Machine-learning estimates, not calculations

wurtzite ZnO, first-neighbour pair formed by a single Ni interstitial and a vacancy on the O sublattice / ML-predicted HSE06 / pair binding energy at total charge 0: 0.53 eV
zinc-blende InP (F-43m), one Zn atom in place of a host In atom with a single N interstitial as its nearest neighbour / surrogate HSE06 (remark: shallow levels aren't counted) / transition level for 0/-1 relative to the VBM: 1.04 eV
silicon, complex of Ru replacing a Si atom and a Li atom at an interstitial site / estimated HSE06 / binding energy for Ru_Si(-1) + Li_i(+1) → Ru_Si–Li_i(0): 0.77 eV
hafnon, HfSiO4, Mg_Si-Y_Hf pair / ML-HSE06 (remark: shallow levels aren't counted) / (-2/-3) level measured from the valence band maximum: 2.11 eV
rutile TiO2, single La atom replacing Ti paired with a single Ag atom replacing Ti at nearest-neighbour distance / estimated HSE06 / pair binding energy for a Fermi level at mid-gap: -0.06 eV
rhombohedral YOF, diffusing Si interstitials [0] / ML-estimated r2SCAN / migration barrier: 1.32 eV
θ-Al2O3, complex of substitutional B on the Al sublattice and Be replacing an Al atom / ML-estimated HSE06 (remark: shallow levels aren't counted) / ε(+2/+1) − E_V: 0.03 eV
AlAs (F-43m), Zr_int carrying total charge +2, zinc-blende / ML-estimated r2SCAN / long-range migration barrier: 1.82 eV